Estimates from a network trained on simulations for real and hypothetical materials:

formula; symmetry; method; plasma frequency ωp [eV]
hexagonal B8Ir6V7; P6/m, no. 175; ML-r2SCAN; 2.4
orthorhombic Cu2Y3Zn9; Immm, no. 71; ML-r2SCAN; 4.0
tetragonal Ag6Ir10SnZn9; P4/nmm, no. 129; ML-r2SCAN; 4.4
triclinic CrO9Sb2Zn3; P1, no. 1; ML-r2SCAN+U; 0.6
orthorhombic Au2Ba5Ge2; Cmce, no. 64; ML-r2SCAN; 1.3
trigonal CuFe2MgSc4; P-3, no. 147; ML-r2SCAN; 2.7
tetragonal Au3Ga4Hg2In; P-4m2, no. 115; ML-r2SCAN; 6.3
rhombohedral Fe6GaIr7; R-3, no. 148; ML-r2SCAN; 2.7
FeNi2Zn; P2/m; ML-r2SCAN; 6.2
monoclinic GeN4Ti5Zr2; C2/m, no. 12; ML-r2SCAN; 3.0
Pt2AgFe; Cmcm; ML-r2SCAN; 5.2
orthorhombic AgRhSr; Imm2, no. 44; ML-r2SCAN; 3.5
rhombohedral CeP16Pu2S8Zr12; R3m, no. 160; ML-r2SCAN; 1.5
Ca2Sc2In2P; I4/mmm; ML-r2SCAN+rVV10; 2.7
tetragonal Ge3Mo7N27Nb6; I4/mcm, no. 140; ML-r2SCAN; 2.0
monoclinic As2CTe3Y6; C2/m, no. 12; ML-r2SCAN+rVV10; 3.2
rhombohedral GaMn3ScSm; R3, no. 146; ML-r2SCAN; 1.6
hexagonal Al2B16Nb5Ti5; P6_3/mmc, no. 194; ML-r2SCAN; 3.2
orthorhombic Co2PtSc; Fmmm, no. 69; ML-r2SCAN; 3.6
Ba5MgGa6Si6Rh2; P3m1; ML-r2SCAN; 3.1
hexagonal Al9CaRh2; P6/mmm, no. 191; ML-r2SCAN; 3.6
Zr6Mn4B6P4C5; P4/mmm; ML-r2SCAN; 2.3
rhombohedral Au5Pd4Y; R-3m, no. 166; ML-r2SCAN; 4.5
tetragonal Pt2TiV; P4/mmm, no. 123; ML-r2SCAN; 3.9
tetragonal Mo2RhTa3; P4/mmm, no. 123; ML-r2SCAN; 4.3
triclinic Nb48PSi15; P1, no. 1; ML-r2SCAN; 2.0
orthorhombic AgIn3Y2; Fmmm, no. 69; ML-r2SCAN; 3.8
cubic Bi8Ru9Zn7; Fm-3m, no. 225; ML-r2SCAN; 1.9
tetragonal BInNi2Ru; P4/mmm, no. 123; ML-r2SCAN; 2.0
Sr2Ni2AsP; P-6m2; ML-r2SCAN; 4.1
cubic ClGdO8Pt6; Fm-3m, no. 225; ML-r2SCAN; 1.8
tetragonal DySrTl; I4/mcm, no. 140; ML-r2SCAN; 1.0